Approximate values from a learned model for materials that may not exist (not calculations):

When Hf3Mo2Si3 [P42/mmc] is calculated with ML-r2SCAN, the reflectance at 450 nm is 50.4 %. When Sr3ScTi2Ga2Ni4 [C2/m] is calculated with ML-r2SCAN, the reflectance at 450 nm is 47.9 %. We ran ML-r2SCAN on Sc4V5Mo10W [P-3m1] and found that its reflectance at 450 nm is 56.5 %. We ran ML-r2SCAN on LiZn13 [R3m] and found that its reflectance at 450 nm is 78.3 %. When Ag2CuCo8 [P-3m1] is calculated with ML-r2SCAN, the reflectance at 450 nm is 59.0 %. We ran ML-r2SCAN on Y3Pt7Hf4 [C2/m] and found that its reflectance at 450 nm is 42.8 %. When Zr3Ti3N [Imm2] is calculated with ML-r2SCAN, the reflectance at 450 nm is 54.5 %. When NbPt6W4 [I4/mmm] is calculated with ML-r2SCAN, the reflectance at 450 nm is 56.5 %. When Sc3Ru5Co2 [P4/mbm] is calculated with ML-r2SCAN, the reflectance at 450 nm is 56.8 %. When DyMn2Ag2 [I4/mmm] is calculated with ML-r2SCAN, the reflectance at 450 nm is 46.3 %. When Ag2In4La [I4122] is calculated with ML-r2SCAN, the reflectance at 450 nm is 66.2 %. When Y3RhCo2 [P4/mmm] is calculated with ML-r2SCAN, the reflectance at 450 nm is 45.6 %. When CaBe13 [Fm-3c] is calculated with ML-r2SCAN, the reflectance at 450 nm is 48.2 %. We ran ML-r2SCAN on NbPdRu2 [P4/mmm] and found that its reflectance at 450 nm is 67.6 %. When HoTh3CuIr3Rh8 [Cmmm] is calculated with ML-r2SCAN, the reflectance at 450 nm is 52.4 %. We ran ML-r2SCAN on La9Zn4Ni4Au9 [R-3m] and found that its reflectance at 450 nm is 51.4 %.